Rough figures, taken from calculations and perturbed at random.

Evaluating the shift in band alignment of In0.5Al0.5As with respect to In0.5Ga0.5As for In0.5Al0.5As on (001) In0.5Ga0.5As with O substitution for As at the interface (1.44×10¹⁴ atoms/cm²) with approximate HSE06 gives about 0.0 eV.
If you need the pair binding energy (neutral pair from neutral constituents, positive if bound) for v_{Ga}–Mg_{Ga} in β-gallia (remark: Mg_Ga–v_Ga(0) can rearrange into a lower defect; Mg_Ga–v_Ga can rearrange into a lower defect; v_Ga can rearrange into a lower defect), approximate HSE06 gives -0.06 eV.
Using approximate r²SCAN, we find that the formation energy of a vacancy for v_{Ag}-mediated Ga_{Ag} diffusion in Ag (elemental silver) is about 1.1 eV.
Modelling CdBr2 on HfS2 with approximate r²SCAN+rVV10 with HSE06 band edges, one finds that the barrier height for electrons going from HfS2 to CdBr2 is 1.4 eV.
Next is As_Si in the film at the a-Y0.33Si0.67/Si interface (sample 4, site 3, neighbors: 3 Y, 3 Si), where approximate HSE06 with spin–orbit coupling puts the electron injection barrier shift at about 0.24 eV.
According to approximate r²SCAN, the energy of the lowest-lying structure found with net charge -2 and pair distance 3.81 Å, referenced to the closest pair for N_{O}–N_{O} in tetragonal stannous oxide equals -0.09 eV.
